{"formula": "HgCd2Te3", "sg": "No. 9", "case": "Na_Hg, at the chemical potential limit most favorable to the defect", "xc": "ML-r2SCAN+rVV10 with HSE06 band edges", "remark": "further charges may be stable", "formation energy with Fermi level in mid gap [eV]": 0.61}
{"formula": "Na2CaCdAs2", "sg": "No. 26", "case": "H_i, at the chemical potential limit most favorable to the defect", "xc": "ML-r2SCAN+rVV10 with HSE06 band edges", "remark": "further charges may be stable", "formation energy with Fermi level in mid gap [eV]": 1.26}
{"formula": "RhSnS", "sg": "No. 14", "case": "F_S, at the chemical potential limit most favorable to the defect", "xc": "ML-r2SCAN with HSE06 band edges", "remark": "further charges may be stable", "formation energy with Fermi level in mid gap [eV]": 1.70}
{"formula": "MgCdGe2As4", "sg": "No. 82", "case": "Zn_i", "xc": "an ML model of the study of a defect (r2SCAN+rVV10, against HSE06's band edges)", "remark": "further charges may be stable", "defect's formation energy in mid-gap, under the growth that favours it [eV]": 2.05}